A fitted model's guesses for possibly hypothetical materials:

We ran ML-r2SCAN on amorphous Sn0.6Zn0.27Te0.13O1.73 (remark: a learned potential made the glass) and found that its static dielectric constant is 15. When amorphous Hf0.73Y0.18Zr0.09O1.91 is calculated with ML-r2SCAN+rVV10 (remark: a learned potential made the glass), the formation energy is -3.8 eV/atom. When a (01-13)-oriented surface of Sb2Te in No. 164 is calculated with ML-r2SCAN+rVV10, the work function is 4.4 eV. We ran ML-r2SCAN on a neutral O vacancy in ZnNpO4 in Cmmm (O-rich) and found that its formation energy is 3.2 eV. We ran ML-r2SCAN+rVV10 with HSE06 band edges on the InGaAs2(100) [zincblende (110)]/AgAlTe2(110) interface and found that its valence offset (film less substrate) is 0.4 eV. We ran ML-r2SCAN on Cu2La4Mg3Sc6Sn10 in No. 1 and found that its plasma frequency is 1.4 eV. We ran ML-r2SCAN+rVV10 with HSE06 band edges on the Cd(10-10)/1L GaTe contact (remark: this method failed a lab check) and found that its electron barrier is 0.5 eV. We ran ML-r2SCAN on Pb3Ir on amorphous SiO2 (remark: a learned potential made the glass; this method failed a lab check) and found that its effective work function is 3.9 eV. When Be(0001) on CaF2(110) (fluorite structure) is calculated with ML-r2SCAN+rVV10 (remark: this method failed a lab check), the work of separation is 0.5 J/m². We ran ML-r2SCAN+rVV10 with HSE06 band edges on monolayer WSSe (S side down) on Rh(111) (remark: this method failed a lab check) and found that its electron barrier is 0.8 eV. We ran ML-r2SCAN+rVV10 on the (201) surface of Fe7Te2I10 in C2/m (from the bulk band edges) and found that its ionization potential is 5.4 eV. We ran ML-r2SCAN on BaCu2SnS4 in P3121 (remark: without LO-TO splitting) and found that its highest zone-center phonon is 354 cm-1. When cobalt diffusion via vacancies in Co4Cr in No. 58 (path: the easiest) is calculated with ML-r2SCAN on a learned potential's paths, the migration barrier is 1.1 eV. When Co4LaRu in No. 191 is calculated with ML-r2SCAN, the shear modulus is 48 GPa. We ran ML-r2SCAN on Tb6Zr6C11 in Cm and found that its bulk modulus is 146 GPa. When an yttrium antisite on the sulfur site (YS) in In2La3S10Se4Si2Y3 in No. 2 is calculated with ML-r2SCAN+rVV10 with HSE06 band edges (remark: further charges may be stable), the transition level above valence band (0/-1) is 1.8 eV.